Learned estimates of DFT results (not first-principles results).

We ran ML-r2SCAN meta-GGA on the (111) surface of RuIrGaSi [F-43m] and found that its work function Φ is 4.8 eV.